At the ML-DFT-r2SCAN level, Te in Cu at 550 K shows a free energy of solute segregation to grain boundaries of -0.95 eV.

According to ML-DFT-r2SCAN, the Pb impurity in Pt at T = 600 K has a free energy of solute segregation to grain boundaries of -0.58 eV.

At the ML-DFT-r2SCAN level, Bi in Ag at 450 K shows a free energy of solute segregation to grain boundaries of -0.36 eV.

At the ML-DFT-r2SCAN level, K in Ta at 450 K shows a free energy of solute segregation to grain boundaries of -1.79 eV.

According to ML-DFT-r2SCAN, the Zr impurity in Mo at T = 650 K has a free energy of solute segregation to grain boundaries of -0.61 eV.

At the ML-DFT-r2SCAN level, O in Ru at 750 K shows a free energy of solute segregation to grain boundaries of -1.43 eV.

According to ML-DFT-r2SCAN, the S impurity in Cu at T = 700 K has a free energy of solute segregation to grain boundaries of -0.96 eV.

At the ML-DFT-r2SCAN level, the O impurity in Cu at T = 800 K shows a free energy of solute segregation to grain boundaries of -0.80 eV.

According to ML-DFT-r2SCAN, I dissolved in Co (hcp) at 400 K has a free energy of solute segregation to grain boundaries of -1.18 eV.

At the ML-DFT-r2SCAN level, Cd in Cu at 450 K shows a free energy of solute segregation to grain boundaries of -0.52 eV.

At the ML-DFT-r2SCAN level, the Ga impurity in Ru at T = 650 K shows a free energy of solute segregation to grain boundaries of -0.53 eV.

According to ML-DFT-r2SCAN, the Pb impurity in Au at T = 600 K has a free energy of solute segregation to grain boundaries of -0.47 eV.

According to ML-DFT-r2SCAN, Rh dissolved in Co (hcp) at 700 K has a free energy of solute segregation to grain boundaries of -0.18 eV.

At the ML-DFT-r2SCAN level, the Rh impurity in Cu at T = 600 K shows a free energy of solute segregation to grain boundaries of -0.13 eV.

At the ML-DFT-r2SCAN level, the C impurity in Ni at T = 400 K shows a free energy of solute segregation to grain boundaries of -0.82 eV.

According to ML-DFT-r2SCAN, the Sn impurity in Ta at T = 700 K has a free energy of solute segregation to grain boundaries of -0.44 eV.